According to ML-r2SCAN+rVV10, monoclinic Cd3GaSb3 (P2/m, no. 10) has a ΔEf of -0.02 eV/atom. According to ML-GGA-PBEsol, NbAs3 (Pm-3m) has a ΔEf of -0.19 eV/atom.